Machine-learning estimates (not calculations).

ML-r2SCAN with HSE06 band edges predicts that a strontium-on-platinum antisite in SrAc2PtO5 (space group #127) (in the growth that favours it most) (remark: further charges may be stable) has a ΔHf (EF = E_VBM + Eg/2) of 2.17 eV.

ML-r2SCAN with HSE06 band edges predicts that a calcium-on-barium antisite in BaCaAsF (space group #129) (in the growth that favours it most) (remark: further charges may be stable) has a ΔHf (EF = E_VBM + Eg/2) of 0.51 eV.